Estimated by a model fitted to DFT

According to estimated r²SCAN+rVV10, Ca(001) on ScN(001) (rock salt structure) (remark: this method failed its lab check) has a work of separation of 0.98 J/m².
At the estimated r²SCAN+rVV10 level, a Ruddlesden-Popper Ca3Ti2O7 (100)/pyrochlore Ca2Ta2O7 (100) junction shows a work of separation of 1.37 J/m².
According to estimated r²SCAN+rVV10, P4/mbm V3B2(201) on Pnma SrNbO3(100) has a work of separation of 3 J/m².
At the estimated r²SCAN+rVV10 level, an orthorhombic CrB (021)/monoclinic LaVO4 (001) junction (remark: this method failed a lab check: work of separation) shows a work of separation of 2.23 J/m².
According to estimated r²SCAN+rVV10, a hexagonal C (0001)/cubic YPt3 (110) junction has a work of separation of 0.79 J/m².
According to estimated r²SCAN+rVV10, a hexagonal Co (0001)/α-BiTaO4 (010) junction (remark: this method failed a lab check: work of separation) has a work of separation of 0.55 J/m².
At the estimated r²SCAN+rVV10 level, a cubic Ti2C (100)/cubic ZnSe2 (100) junction (remark: this method failed a lab check: work of separation) shows a work of separation of 2.94 J/m².
According to estimated r²SCAN+rVV10, a cubic YH2 (110)/cubic InAs (110) junction (remark: this method failed a lab check: work of separation) has a work of separation of 1.24 J/m².
At the estimated r²SCAN+rVV10 level, an orthorhombic Pt2Ge3 (201)/rhombohedral SrZrN2 (10-14) junction (remark: this method failed a lab check: work of separation) shows a work of separation of 1.48 J/m².
At the estimated r²SCAN+rVV10 level, a rock-salt NdS (100)/tetragonal MoSi2 (001) junction shows a work of separation of 1.69 J/m².
According to estimated r²SCAN+rVV10, a cubic PdCu3 (110)/rhombohedral SbI3 (01-12) junction (remark: this method failed a lab check: work of separation) has a work of separation of 1.47 J/m².
According to estimated r²SCAN+rVV10, a tetragonal TiH2 (112)/cubic HfN (100) junction has a work of separation of 1.92 J/m².